## orthorhombic Co$_2$Si(101)/tetragonal SnO$_2$(100) junction, lattice match 2
ML-r²SCAN+rVV10 results
interface dipole potential step ΔV: -1.2 eV

## rhombohedral CdCN$_2$(01$\bar{1}$2)/orthorhombic V$_2$MoO$_8$(010) junction
ML-r²SCAN+rVV10 results
interface dipole potential step ΔV: -1.6 eV

## TaN(11$\bar{2}$0) (P$\bar{6}$2m)/α-CdP$_2$(100) junction
ML-r²SCAN+rVV10 results
interface dipole potential step ΔV: 1.4 eV

## hexagonal YGa$_2$(0001)/cubic PbTe(100) junction
ML-r²SCAN+rVV10 results
interface dipole potential step ΔV: -0.5 eV

## pyrite-type PdAs$_2$(110)/monoclinic ZrS$_3$(001) junction
ML-r²SCAN+rVV10 results
interface dipole potential step ΔV: -0.2 eV

## Fm-3m Mg2Si(111) on P-3m1 MgBr2(0001)
ML-r²SCAN+rVV10 results
interface dipole potential step ΔV: 0.5 eV

## face-centered cubic Ag(100)/sillenite Bi$_{12}$GeO$_{20}$(100) junction
ML-r²SCAN+rVV10 results
interface dipole potential step ΔV: 0.5 eV

## orthorhombic V$_2$B$_3$(010)/orthorhombic YF$_3$(101) junction
ML-r²SCAN+rVV10 results
interface dipole potential step ΔV: 0.7 eV

## MAX-phase Ti$_2$GaN(0001)/tetragonal CuGaS$_2$(101) junction
ML-r²SCAN+rVV10 results
interface dipole potential step ΔV: 0.0 eV

## hexagonal AgCoO$_2$(10$\bar{1}$0)/cubic KZnF$_3$(110) junction
ML-r²SCAN+rVV10 results
interface dipole potential step ΔV: 0.2 eV

## perovskite PrScO$_3$(001)/tetragonal InGaP$_2$(112) [zincblende (110)] junction
ML-r²SCAN+rVV10 results
interface dipole potential step ΔV: -1.4 eV

## cubic KMgF$_3$(110)/monoclinic La$_2$Si$_2$O$_7$(011) junction
ML-r²SCAN+rVV10 results
interface dipole potential step ΔV: 1.6 eV